Estimates from a network trained on simulations for materials that may not exist (not first-principles results).

compound; symmetry; theory; E_surf [J/m^2]
Al₃Ca(101) slab; #43; ML-r2SCAN+rVV10; 1.00
V₆Al₃CaGe₃(312) slab; #200; ML-r2SCAN; 1.65
V₂AlCrNa₄O₁₀(001) slab; #26; ML-r2SCAN; 0.85
SnGe₅(100) slab; #12; ML-r2SCAN; 0.86